Machine-learning estimates, not calculations

TiAl (101)/ZnO (11−20) interface
functional: surrogate r²SCAN+rVV10
remark: this method failed a lab check: a work of adhesion's change between two substrates
work of separation: 2.64 J/m²

tetragonal NbPd3 (001)/tetragonal TmOI (001) junction
functional: surrogate r²SCAN+rVV10
remark: this method failed a lab check: work of separation
work of separation: 1.03 J/m²